Estimates, from a fitted model

For each compound: ML-estimated bulk modulus [GPa]; ML-estimated mean atomic volume [Å³/atom]; ML-estimated energy of formation [eV/atom]
Hf3MoRu8 246 15.34 -0.34
Al0.8188Tl0.0712B2 165 9.00 -0.09
Ti₄Rh₂Se 167 15.66 -0.8
ErFe4Ga2 125 14.59 -0.30
ErSbO4 165 12.51 -2.7
Ga₃VO₇ 122 11.84 -2.2
As3AgPtF14 18.3 15.04 -1.9
KSi5IrO12 55 14.35 -2.7
Mn₃Nb₂O₈ 150 11.61 -2.5
Sr2LaRuO6 126 14.34 -2.7
Rb₂In₃Te₄Br₉ 12.6 35.9 -1.0
Cd3Fe2O6 165 12.18 -1.5
Y2NiTiO6 172 11.31 -3.2
Ge₂CS 39.4 18.19 0.01
AlHf₄Se₈ 71 23.1 -1.4
Ca₂O 41.1 24.9 -2.1